Machine-learning estimates, not calculations

Task: estimate the ML-HSE06 result for Si on Al's site next to W on Al's site in alpha-Al2O3 (R-3c).
Answer: pair binding energy for (Si_Al-W_Al)^2- from Si_Al^- + W_Al^- (energy released on pairing) 1.29 eV

Task: estimate the estimated HSE06 result for the (Sc_Si + Ni_i) complex in 4H-SiC (P63mc).
Answer: pair binding energy for neutral pair from neutral constituents (energy released on pairing) 1.7 eV

Task: estimate the ML-r2SCAN result for diffusion of calcium-site molybdenum via calcium vacancies in fluorite-type CaF2 (-2 charge state).
Answer: migration barrier 2.27 eV

Task: estimate the surrogate HSE06 result for Ca on In's site next to a vacancy of P in zinc-blende InP (F-43m) (remark: shallow levels aren't counted).
Answer: (2+/0) defect level above the top of the valence band 0.46 eV

Task: estimate the estimated HSE06 result for Br on N's site next to a vacancy of Ga in wurtzite GaN (P63mc).
Answer: pair binding energy for (Br_N-V_Ga)^2+ from Br_N^2+ + V_Ga^0 (energy released on pairing) 2.68 eV

Q: What does ML-predicted HSE06 give for the (Te_O + N_i) complex in alpha-quartz SiO2?
A: The pair binding energy for (Te_O-N_i)^3+ from Te_O^2+ + N_i^+ (energy released on pairing) is 0.37 eV.

Task: estimate the estimated HSE06 result for the (Lu_Hf + Ti_Hf) complex in polar orthorhombic HfO2 (Pca21) (remark: shallow levels aren't counted).
Answer: (0/-) defect level below the bottom of the conduction band 5.38 eV

Task: estimate the ML-estimated HSE06 result for Hf migration by the interstitial mechanism in ZrO2 (P21/c) (monoclinic, charge +3).
Answer: migration barrier 2.38 eV

Q: What does surrogate HSE06 give for the (Cd_Al + O_N) complex in wurtzite AlN (P63mc)?
A: The pair binding energy for (Cd_Al-O_N)^0 from Cd_Al^- + O_N^+ (energy released on pairing) is 1.14 eV.

Q: What does ML-predicted r2SCAN give for interstitial tantalum (Ta_i) diffusion in zinc-blende ZnTe (+1 charge state)?
A: The migration barrier is 1.31 eV.

Q: What does estimated HSE06 give for interstitial H next to interstitial Mn in bixbyite In2O3 (Ia-3)?
A: The pair binding energy for (H_i-Mn_i)^+ from H_i^+ + Mn_i^0 (energy released on pairing) is 0.26 eV.

Task: estimate the estimated HSE06 result for the (Ga_Ge + Cl_i) complex in diamond-cubic Ge.
Answer: pair binding energy for EF at midgap (energy released on pairing) 0.68 eV

Q: What does estimated HSE06 give for the (Ga_Hf + Lu_Hf) complex in ordered Hf0.5Zr0.5O2 (Pc) (alloy in an ordered configuration)?
A: The pair binding energy for EF at midgap (energy released on pairing) is -0.07 eV.

Task: estimate the estimated HSE06 result for the (Cl_O + Li_Ge) complex in α-quartz GeO2 (remark: shallow levels aren't counted).
Answer: (0/-) defect level above the top of the valence band 2.7 eV

Q: What does ML-predicted r2SCAN give for Hf migration by the interstitial mechanism in Ga2O3 (C2/m) (β-phase, charge +2)?
A: The migration barrier is 1.87 eV.

Q: What does ML-predicted HSE06 give for the (Zn_C + O_i) complex in C (Fd-3m)?
A: The pair binding energy for neutral pair from neutral constituents (energy released on pairing) is 3.09 eV.

Task: estimate the ML-estimated HSE06 result for the (P_Ge + Pd_Si) complex in zinc-blende Si0.5Ge0.5 (alloy in an ordered configuration) (remark: shallow levels aren't counted).
Answer: (+/0) defect level above the top of the valence band 0.21 eV

Task: estimate the ML-estimated HSE06 result for the (Al_Si + O_Si) complex in Si-I.
Answer: pair binding energy for EF at the VBM (energy released on pairing) 2.09 eV

Task: estimate the surrogate HSE06 result for the (Cd_In + V_Ga) complex in InGaZnO4 (P2/m) (alloy in an ordered configuration).
Answer: pair binding energy for (Cd_In-V_Ga)^4- from Cd_In^- + V_Ga^3- (energy released on pairing) -0.97 eV